ML-r2SCAN+rVV10 predicts that glassy N33Si67 (mass density 2.443 g cm⁻³) (remark: a learned potential made the glass) has a formation energy per atom (E_form) of -0.4 eV per atom.